HgRb4K2SeF12 (P-1, triclinic) was studied in ML-r²SCAN, where its effective mass of holes equals 15.4 m0.